# Machine-learning estimates (not calculations)

## YCoSb [F-43m]
ML-optB86b-vdW results
predicted band gap: 0.00 eV

## HgMgTe₂ [P3m1]
ML-r²SCAN results
predicted band gap: 0.66 eV

## AgPd₂AuF₈ [P-1]
ML-r²SCAN+rVV10 results
predicted band gap: 0.06 eV

## LaNb₃FeN₇ [P-1]
ML-r²SCAN results
predicted band gap: 0.91 eV